Estimated by a model fitted to DFT

Task: estimate the ML-estimated HSE06 result for substitutional As on the Hf site with Ca on the Hf sublattice as its nearest neighbour in monoclinic HfO2 (remark: shallow levels aren't counted).
Answer: transition level above valence band (+1/-1) 1.16 eV